ML-r2SCAN+rVV10 predicts that monoclinic In<sub>2</sub>PaCl<sub>6</sub> in P2<sub>1</sub>/c, #14 has an electron effective mass m* of 21 m_0.
ML-r2SCAN+rVV10 gives orthorhombic HgBeS<sub>2</sub> in Pna2<sub>1</sub>, #33 an electron effective mass m* of 0.25 m_0.
ML-r2SCAN+U predicts that monoclinic CoSnNbO<sub>6</sub> in P2<sub>1</sub>, #4 has an electron effective mass m* of 5 m_0.
ML-r2SCAN+U gives monoclinic SrMn<sub>2</sub>V<sub>2</sub>O<sub>8</sub> in P2<sub>1</sub>/c, #14 an electron effective mass m* of 13 m_0.